{"compound": "O5RuTa(001) surface", "space_group": "P4/nmm", "method": "ML-r²SCAN+rVV10", "E_vac − EF [eV]": 6.93}
{"compound": "C10H16O5(012) surface", "space_group": "P1", "system": "from the bulk band edges", "method": "ML-r2SCAN meta-GGA", "IP [eV]": 6.25}
{"compound": "Ag2CuMnF8", "space_group": "C2", "method": "ML-r²SCAN+U", "bulk modulus B [GPa]": 54}
{"compound": "Mg2O7Ta2", "space_group": "C2/m", "method": "ML-HSE06 hybrid DFT", "ΔHf [eV per atom]": -2.91}
{"compound": "amorphous Ge24As11S37Se28", "method": "ML-r2SCAN meta-GGA", "remark": "a learned potential made the glass", "εs": 7.29}
{"compound": "Li2PbO3", "space_group": "C2/m", "method": "ML-r2SCAN meta-GGA", "hole effective mass mp* [m₀]": 2.53}
{"compound": "Gd3LuO6", "space_group": "Cmc2_1", "method": "ML-r2SCAN meta-GGA", "hole effective mass mp* [m₀]": 2.95}
{"compound": "AuHf2PdRh5Ru3", "space_group": "Amm2", "method": "ML-r2SCAN meta-GGA", "estimated band-gap energy [eV]": 0.00}